Neural-network predictions for real and hypothetical materials

crystal, space group, theory, remark, result
"crystalline HfMoC2 in contact with amorphous zirconia, interfacial oxygen 2 nm⁻²", -, ML-r2SCAN, a learned potential made the glass, unrelaxed interfacial separation energy per unit area 4.08 J/m²
Mg2Si3O6, Cc, ML-r²SCAN+U+rVV10, -, shear modulus 45.7 GPa
H29C23Br3N4O2F2, P2_1, ML-r²SCAN+rVV10, -, me* 9.4 m0
Ca2MnTeSeF2, P2_1, ML-r²SCAN+rVV10, -, me* 1.88 m0